# Values estimated by a neural network for materials that may not exist

Sc solute in Al at 800 K; ML-r²SCAN; ΔG_seg (bulk → GB): -0.36 eV
Sr solute in Ti at 650 K; ML-r²SCAN; ΔG_seg (bulk → GB): -0.48 eV
P solute in Co at 700 K; ML-r²SCAN; ΔG_seg (bulk → GB): -0.85 eV
Cd-doped hcp-Co at 600 K; ML-r²SCAN; ΔG_seg (bulk → GB): -0.59 eV
Ir solute in Pt at 500 K; ML-r²SCAN; ΔG_seg (bulk → GB): 0.04 eV
F solute in Cu at 850 K; ML-r²SCAN; ΔG_seg (bulk → GB): -0.90 eV
Tl solute in Ta at 600 K; ML-r²SCAN; ΔG_seg (bulk → GB): -0.53 eV
P in Ni at 700 K; ML-r²SCAN; ΔG_seg (bulk → GB): -1.02 eV
Sc solute in Ir at 750 K; ML-r²SCAN; ΔG_seg (bulk → GB): -0.58 eV
As solute in Al at 900 K; ML-r²SCAN; ΔG_seg (bulk → GB): -0.46 eV
H in Pt at 600 K; ML-r²SCAN; ΔG_seg (bulk → GB): -0.14 eV
V solute in Al at 600 K; ML-r²SCAN; ΔG_seg (bulk → GB): -0.22 eV
Se solute in Pd at 800 K; ML-r²SCAN; ΔG_seg (bulk → GB): -0.70 eV
Ba solute in Al at 850 K; ML-r²SCAN; ΔG_seg (bulk → GB): -2.20 eV
H solute in Al at 400 K; ML-r²SCAN; ΔG_seg (bulk → GB): -0.23 eV
I solute in Co at 700 K; ML-r²SCAN; ΔG_seg (bulk → GB): -1.26 eV